Machine-learning estimates, not calculations

- Fddd TiSi2(010) on P63/mmc GaS(0001): ML-r2SCAN+rVV10 (remark: this method failed a lab check: work of separation) work of interfacial separation 0.34 J/m²
- tetragonal Pt2Si (112)/hexagonal MoSe2 (0001) stack: ML-r2SCAN+rVV10 (remark: this method failed a lab check: work of separation) work of interfacial separation 0.66 J/m²